These calculated values have been blurred a little, so none is exact.

Next is the vacancy–P complex (v_{Hf}–P_{Si}) in hafnon (HfSiO4) (remark: P_Si–v_Hf can rearrange into a lower defect), where approximate r²SCAN puts the metastable charge-state transition level (1-/2-) referenced to the VBM at 1.34 eV.
This section concerns diffusion of the Mg_{Ag}-v_{Ag} complex in fcc Ag (Fm-3m), whose diffusion activation energy in approximate r²SCAN is 1.70 eV.
Applied to the Fe–C complex (Fe_{Ga}–C_{N}) in hexagonal GaN, approximate HSE06 gives the binding energy of the complex for neutral defects (energy released on pairing) as about 0.5 eV.
With approximate r²SCAN, the rigid work of separation for Ta3Zr on an amorphous Al2O3 substrate (remark: a learned potential made the glass) is about 3.6 J/m².
Based on approximate r2SCAN+rVV10 with HSE06 band edges, the valence band offset of AgLaOS with respect to NaMgAs for the AgLaOS (001) [P4/nmm]/NaMgAs (001) [P4/nmm] heterojunction is estimated at -0.56 eV.
Property: charge-state transition level (1+/0) referenced to the VBM; system: the F–Ca complex (F_{O}–Ca_{Y}) in cubic Y2O3 (Ia-3); approximate PBE0 value: about 0.8 eV.
The entry for the Nb–Lu complex (Nb_{Hf}–Lu_{Hf}) in baddeleyite-type HfO2 records the approximate r²SCAN charge-state transition level (0/1-) referenced to the VBM as 3.23 eV.
Approximate r2SCAN+rVV10 with HSE06 band edges puts the valence band offset of RbTmS2 with respect to ZnSnAs2 for the RbTmS2 (10-14) [R-3m]/ZnSnAs2 (110) [I-42d] heterojunction (remark: 4f levels left out) at -1.8 eV.
Evaluating the ΔE_seg (bulk Ge → interface) for the Ge/Si(110) heterostructure with an interfacial Ge or Si atom replaced by P (areal density 1.59 × 10¹⁴ cm⁻²) with approximate r²SCAN gives -0.11 eV.
Entry for the S–Li complex (S_{N}–Li_{Al}) in w-AlN: approximate HSE06 charge-state transition level (0/1-) referenced to the VBM = 1.51 eV.
Approximate HSE06 + SOC | Sn in a void of the film (site 1, with 2 Ti and 8 Si as neighbours) at a contact of amorphous Ti0.33Si0.67 on Si, sample 1 | segregation energy with respect to a bulk site | 1.2 eV
According to approximate HSE06 + SOC, the conduction band offset of Al0.75Ga0.25Sb with respect to Al0.3125Ga0.6875Sb for the Ga0.6875Al0.3125Sb–Ga0.25Al0.75Sb heterointerface, strained to InAs (001) equals about 0.2 eV.
The ΔE_seg (bulk Ge → interface) obtained with approximate HSE06 for the Ge/Si(111) heterostructure with an interfacial Ge or Si atom replaced by Bi (areal density 1.95 × 10¹⁴ cm⁻²) is about -0.2 eV.
Method: approximate r²SCAN; property: charge-state transition level (1-/2-) referenced to the VBM; structure: B on Si's site next to N on O's site in HfSiO4 (I41/amd); value: about 3.12 eV.
Evaluating the GB segregation energy at the energetically preferred site for Ag in Ir at 850 K with approximate r²SCAN gives -1.22 eV.
